Task: estimate the ML-r2SCAN+rVV10 result for LiF(001) covered by TiAl(101) (remark: this method failed a lab check).
Answer: W_sep 0.32 J m⁻²

Task: estimate the ML-BEEF-vdW, on RPBE's structures result for a La3N2Se(0001) slab (P-3m1).
Answer: adsorption energy ΔE_O calculated with the BEEF-vdW functional -2.73 eV